Machine-learning estimates (not calculations)

| formula | method | remark | hole barrier from the first layer into the second [eV] |
|---|---|---|---|
| interface of InSb with Cd₀.₃₇₅Mg₀.₆₂₅Se₀.₈₁₂₅Te₀.₁₈₇₅ (substrate: In₀.₅₆₂₅Ga₀.₄₃₇₅As(001)) | ML-HSE06 + SOC | this method failed a lab check | 2.05 |
| interface of InAsP (P content 62.5%) with InAlAs (In content 31.25%) (substrate: AlP₀.₅Sb₀.₅(001)) | ML-HSE06 + SOC | this method failed a lab check | 0.19 |